| Compound | Space group | Method | Debye characteristic temperature [K] |
|---|---|---|---|
| CuZr5Se10 | P1, no. 1 | ML-DFT (r2SCAN) | 241 |